Calculated results with some random noise added

C(i)–Ti(Si) in 4H-carborundum was studied in approximate HSE06, where its binding energy (positive if they attract) (Fermi level at the valence band's top) equals 0.86 eV.